Output of a DFT surrogate for real and hypothetical materials:

When Ba$_2$CeZrS$_6$ (P2$_1$/c) is calculated with ML-HSE06, the formation energy per atom is -2.1 eV per atom. When the GaN/Mg$_{0.0625}$Cd$_{0.0625}$Zn$_{0.875}$O heterojunction, pseudomorphic on GaN(0001) is calculated with ML-HSE06+SOC (remark: this method failed a lab check), the conduction band lineup (Mg$_{0.0625}$Cd$_{0.0625}$Zn$_{0.875}$O measured from GaN) is -0.5 eV. We ran ML-r2SCAN+rVV10 on Ta$_{0.68}$Zr$_{0.32}$O$_{2.34}$ glass (remark: a learned potential made the glass) and found that its tensile modulus is 103 GPa. We ran ML-r2SCAN+rVV10 on 2L-KOH (remark: this method failed a lab check) and found that its ideal work of separation is 0.39 J/m2. When I$_{10}$H$_{10}$Cl$_5$AlO$_2$ (Ama2) is calculated with ML-r2SCAN+rVV10, the formation energy per atom is -0.6 eV per atom. We ran ML-r2SCAN+rVV10 with HSE06 band edges on hexagonal Co(0001)/Cs$_2$ZrCl$_6$(111) (remark: this method failed a lab check) and found that its Schottky barrier Φ$_n$ is 1.0 eV. We ran ML-r2SCAN on Si$_3$As (P$\bar{3}$m1) and found that its optical dielectric constant is 10. We ran ML-PBEsol on a neutral vacant N site (Va$_\text{N}$) in Ba$_4$V$_{13}$N$_{21}$ (R3m) (μ_N at the N-rich limit) and found that its formation energy is 0.6 eV. When AlN(0001) covered by VRh$_3$ is calculated with ML-r2SCAN with HSE06 band edges (remark: this method failed a lab check), the Schottky barrier Φ$_n$ is 3.3 eV. We ran ML-r2SCAN+rVV10 on Ta$_{0.89}$W$_{0.11}$O$_{2.555}$ glass (remark: a learned potential made the glass) and found that its dens. is 7.2 g/cm^3. When Sc at infinite dilution in Ir (P6$_3$/mmc) is calculated with ML-r2SCAN, the enthalpy of solution from the pure element is -2.4 eV. When the Ca$_{0.5}$Pb$_{0.5}$HfO$_3$/PbTiO$_3$ heterojunction, pseudomorphic on Ba$_{0.5}$Sr$_{0.5}$Hf$_{0.25}$Sn$_{0.75}$O$_3$(001) is calculated with an ML model of a dielectric-dependent hybrid+SOC (remark: this method failed a lab check), the conduction band lineup (PbTiO$_3$ measured from Ca$_{0.5}$Pb$_{0.5}$HfO$_3$) is -2.0 eV. We ran ML-r2SCAN+rVV10 on the (211) surface of Ba2Ag4F13 (Im-3m) and found that its E$_{vac}$ − E$_F$ is 6.5 eV. We ran ML-r2SCAN on Zn$_3$Ta$_4$O$_{13}$ (R$\bar{3}$c) (remark: without LO-TO splitting) and found that its ω$_{max}$(Γ) is 892 1/cm. When P42/mbc SeO2(100) on P21/c LaTaO4(100) is calculated with ML-r2SCAN+rVV10 with HSE06 band edges, the valence band lineup (SeO$_2$ measured from LaTaO$_4$) is -2.1 eV. When F on Se's site in Cd4TeSe3 (Pmm2) is calculated with ML-HSE06 (remark: further charges may be stable), the E(0/1+) - E$_{VBM}$ is 1.3 eV. We ran ML-r2SCAN on Cu$_3$Ga$_2$ (R$\bar{3}$m) and found that its formation energy per atom is 0.0 eV per atom. When the InP/AlAs$_{0.5}$Sb$_{0.5}$ heterojunction, pseudomorphic on GaSb(001) is calculated with ML-HSE06+SOC (remark: this method failed a lab check), the conduction band lineup (AlAs$_{0.5}$Sb$_{0.5}$ measured from InP) is 0.6 eV. When I41/amd Mo2N(001) on R3m MoS2(0001) is calculated with ML-r2SCAN+rVV10 with HSE06 band edges (remark: this method failed a lab check), the Schottky barrier Φ$_n$ is 0.4 eV. We ran ML-r2SCAN+rVV10 on monolayer WSSe (Se side down) on PdTe2 and found that its work of separation without relaxation is 0.3 J/m2. When NaLi2NbSi4O12 (P2/c) (at 300 K) is calculated with ML-r2SCAN, the k$_L$ (no isotope scattering) is 2.6 W/m·K. When MgNiO$_3$ (R$\bar{3}$) is calculated with ML-r2SCAN+U+rVV10, the shear modulus is 104 GPa. We ran ML-HSE06 on a learned potential's paths on Ag$_\text{i}$ migration in Ag$_3$TaTeS$_3$ (R3m) (ion charge: 1, path: the easiest) and found that its diffusion energy barrier is 0.2 eV. When CoVO4·H2O (P-1) is calculated with ML-r2SCAN+U (remark: without LO-TO splitting), the ω$_{max}$(Γ) is 3638 1/cm.